Estimates for ideal, clean interfaces

formula & functional & remark & interface separation energy [J/m^2] \\
\hline
LaZn5(10-10)/AlGaAs2(001) [zincblende (100)] interface & estimated r2SCAN+rVV10 & this method failed a lab check: work of separation & 2 \\
Zr(10-10)/Nb3Si2(100) interface & estimated r2SCAN+rVV10 & - & 4.12 \\